# A fitted model's guesses for known or invented materials

## film of hexagonal SrPd₅(101̄0) on aragonite-type LaBO₃(100), coincidence cell 2
ML-r2SCAN+rVV10 with HSE06 band edges results
remark: this method failed a lab check
Schottky barrier Φ_n: 3.1 eV

## P-6m2 WC(10-10) on P-3m1 Pd3P2S8(0001)
ML-r2SCAN+rVV10 with HSE06 band edges results
remark: this method failed a lab check
Schottky barrier Φ_n: 1.0 eV

## film of tetragonal ZrH₂(112) on orthorhombic LaScO₃(100)
ML-r2SCAN+rVV10 with HSE06 band edges results
remark: this method failed a lab check
Schottky barrier Φ_n: 1.6 eV

## film of hexagonal WN(101̄0) on rhombohedral Bi₂Te₂Se(0001)
ML-r2SCAN+rVV10 with HSE06 band edges results
remark: this method failed a lab check
Schottky barrier Φ_n: -0.3 eV

## film of tetragonal Nb₅Se₄(100) on monoclinic MgGeO₃(010)
ML-r2SCAN+rVV10 with HSE06 band edges results
remark: this method failed a lab check
Schottky barrier Φ_n: 0.6 eV

## film of tetragonal Mo₃B₂(100) on α-Li₃N(112̄0), coincidence cell 2
ML-r2SCAN+rVV10 with HSE06 band edges results
remark: this method failed a lab check
Schottky barrier Φ_n: 0.4 eV

## film of trigonal PtSe₂(0001) on orthorhombic Si₂N₂O(110), coincidence cell 2
ML-r2SCAN+rVV10 with HSE06 band edges results
remark: this method failed a lab check
Schottky barrier Φ_n: 4.7 eV

## film of cubic LaRh₂(100) on cubic InAs(110)
ML-r2SCAN+rVV10 with HSE06 band edges results
remark: this method failed a lab check
Schottky barrier Φ_n: -0.3 eV

## film of hexagonal Ni₃N(0001) on cubic Ge(110), coincidence cell 2
ML-r2SCAN+rVV10 with HSE06 band edges results
remark: this method failed a lab check
Schottky barrier Φ_n: 0.6 eV

## film of fluorite-type NiSi₂(110) on fluorite CaF₂(111)
ML-r2SCAN+rVV10 with HSE06 band edges results
remark: this method failed a lab check
Schottky barrier Φ_n: 3.3 eV

## film of fcc Co(111) on rhombohedral InF₃(011̄2), coincidence cell 2
ML-r2SCAN+rVV10 with HSE06 band edges results
remark: this method failed a lab check
Schottky barrier Φ_n: 1.1 eV

## I41/amd YSi2(001) on I4/m Ba2CaWO6(112)
ML-r2SCAN+rVV10 with HSE06 band edges results
remark: this method failed a lab check
Schottky barrier Φ_n: 0.4 eV

## film of tetragonal Y₂BiO₂(101) on monoclinic AlGa₃N₄(010) [wurtzite (11-20)]
ML-r2SCAN+rVV10 with HSE06 band edges results
remark: this method failed a lab check
Schottky barrier Φ_n: 1.1 eV

## Fm-3m InTe(100) on Pmc21 ScAlN2(010) [wurtzite (10-10)]
ML-r2SCAN+rVV10 with HSE06 band edges results
remark: this method failed a lab check
Schottky barrier Φ_n: 2.3 eV

## Fd-3m TiW(110) [bcc (110)] on I4/mcm TlInSe2(110)
ML-r2SCAN+rVV10 with HSE06 band edges results
remark: this method failed a lab check
Schottky barrier Φ_n: -0.1 eV

## Pbcn Mo2C(111) on I-42d CdSnP2(100)
ML-r2SCAN+rVV10 with HSE06 band edges results
remark: this method failed a lab check
Schottky barrier Φ_n: 0.5 eV